MgAu3(30-31) (space group P63/mmc) / ML-DFT-r2SCAN / vacuum work function 4.6 eV
Fe4Co4H (space group Fmmm) / ML-DFT-r2SCAN / modulus of elasticity in shear 87 GPa
Ti (space group P63/mmc), dilute Ag impurity / ML-DFT-r2SCAN / solution energy relative to the elemental solute 0.4 eV
Sr2CoRhO5 (space group Cmc21), at 300 K / ML-r²SCAN+U / isotope-pure lattice thermal conductivity (LTC) 4 W m-1 K-1